None of the values below was calculated or measured; each is a machine-learned estimate of what the named method would yield. Some random noise has been added.

According to ML-estimated r2SCAN, the segregation energy (negative when the best interface site is more stable than a site inside the semiconductor) for an interstitial Co atom sitting between the Hf film and the Si(001) surface (remark: an idealized interface) equals -2.7 eV.
Estimated interfacial dopant segregation energy for a substitutional Sb atom located at the Ge(001)/ScGe (CrB type) boundary (remark: an idealized interface) (ML-estimated r2SCAN): -1.24 eV.
The interface segregation energy (referenced to the dopant inside the semiconductor, negative if the best interface site attracts it) for Li at an interstitial site located at the Si(111)/Rh2Sn boundary (remark: an idealized interface), according to ML-estimated r2SCAN, is -1.0 eV.
Q: What is the ML-estimated r2SCAN interface segregation energy (lowest-energy interface site minus semiconductor bulk site) for the Hf interstitial at the plane of contact between Re and Si(001) (remark: an idealized interface)? A: -3.8 eV.
In the case of Be on the Si sublattice placed at the amorphous Hf0.6Mg0.4O1.6-on-Si(001) interface (remark: an idealized interface; a learned potential made the glass), the bulk-to-interface transfer energy (dopant energy at the best interface site minus that in the semiconductor) from ML-estimated r2SCAN is -1.2 eV.
For the segregation energy (energy change on moving the dopant from inside the semiconductor to its most stable interface site) for Sb on the Si sublattice in the interfacial region of V3Ge/Si(110) (remark: an idealized interface), the ML-estimated r2SCAN value is about -0.9 eV.
